Surrogate-model predictions for known or invented materials:

Within ML-r2SCAN+rVV10 with HSE06 band edges, the point defect Cd_i in As1 Ge1 S1 [Pnna] (in the growth limit that most favours this defect) (remark: further charges may be stable) is found to have a formation energy (E_F = E_g/2) of 2.0 eV.